Approximate values from a learned model for known or invented materials (not calculations).

Crystal  Space group  Method  Heat of formation [eV atom⁻¹]
AgAu5Sb6  C2/m, #12  ML-DFT-r2SCAN  0.02
In15SnO24  R-3, #148  ML-DFT-r2SCAN  -1.81